Machine-learning estimates, not calculations

Crystal  Space group  System  Theory  Remark  +2/+1 charge-state transition energy above the VBM [eV]
quartz (SiO2)  P3221  complex of arsenic substituting for silicon and an extra, interstitial lithium atom  surrogate HSE06  shallow levels aren't counted  2.83